# Neural-network predictions (not simulated directly)

According to ML-r²SCAN+rVV10, a film of Ru (0001) on Mo2N (100) (remark: this method failed a lab check) has a contact angle of 70 °. At the ML-r²SCAN+rVV10 level, a film of Tl (0001) on YOF (0001) (remark: this method failed a lab check) shows a contact angle of 108 °.